Machine-learned estimates follow: all values approximate what the named method would give, and none is a calculation or measurement. Some random noise has been added.

Result for an interface between LaGe and Si(001) containing the Ag interstitial (remark: an idealized interface), surrogate r2SCAN level, segregation energy (energy change on moving the dopant from inside the semiconductor to its most stable interface site): -1.5 eV.
Modelling the SrSi/Si(110) interface with the Zn_Si substitutional defect (remark: an idealized interface) with surrogate r2SCAN, one finds that the solute segregation energy (energy with the dopant at its preferred interface site less that with it in the semiconductor) is about -2.3 eV.
As for the Mg_Si substitutional defect at the interface of ScNi on Si(001) (remark: an idealized interface), the segregation energy (energy change on moving the dopant from inside the semiconductor to its most stable interface site) with surrogate r2SCAN comes out at about -4.22 eV.
The surrogate r2SCAN value of the best-site segregation energy for MoAl5 (relaxed from COD 1522874) on Si(111) with Bi at a site normally held by Si at the interface (remark: an idealized interface) is -0.7 eV.
According to surrogate r2SCAN, the interface segregation energy (referenced to the dopant inside the semiconductor, negative if the best interface site attracts it) for the Hf_i defect at the plane of contact between HfSn and Si(001) (remark: an idealized interface) equals about -3.2 eV.
